These calculated values have been blurred a little, so none is exact

According to approximate HSE06, the Ga_Al-Mg_Al complex in θ-Al2O3 (C2/m) has a binding energy (positive if they attract) (Ga_Al(0) + Mg_Al(0) → Ga_Al–Mg_Al(0)) of 0.28 eV. At the approximate HSE06 level, Y on Zr's site next to Y on Zr's site in Hf0.5Zr0.5O2 in hafnia's polar orthorhombic form, with Hf and Zr in alternate (001) planes shows a ε(0/-2) − E_V of 0.52 eV. At the approximate HSE06 level, vanadium migration by the interstitial mechanism in SiC (P63mc) (4H, charge 0, unpaired electrons: 1) (remark: The lowest form's or the saddle's largest moves, in the smaller cell and then in HSE06, add up to over 0.8 Å, so HSE06's value is less sure) shows a migration energy for two-dimensional diffusion in the (0 0 1) plane of 3.64 eV. According to approximate HSE06, the 1NN complex of an empty O lattice site with substitutional La on the Hf site in baddeleyite-type HfO2 has an energy of the -1/-2 transition below the conduction band bottom of -0.05 eV.